Approximate values: calculated results with some random noise added.

Within approximate HSE06, the binding energy (positive if they attract) (between neutral defects) for Zn on Ga's site next to a vacancy of Sb in zinc-blende GaSb (F-43m) (remark: v_Sb can rearrange into a lower defect) comes to about 1.12 eV.
The approximate r2SCAN data give the solute-vacancy binding energy (positive if they attract) for diffusion of iridium-site palladium via iridium vacancies in Ir as about 0.01 eV.
[approximate HSE06] The binding energy (positive if they attract) (Fermi level at the valence band's top) for P on Te's site next to P on Te's site in zinc-blende CdTe (F-43m) (remark: the host may rearrange around P_Te(+1)) is about 1.29 eV.
Here the segregation energy from the bulk for substitutional P on Si site 1 (2 Ge and 2 Si neighbors) in layer 3 of the a-Ti0.50(Si,Ge)0.50/Si0.5Ge0.5 interface (sample 12) is given by approximate HSE06 with spin–orbit coupling as -0.95 eV.
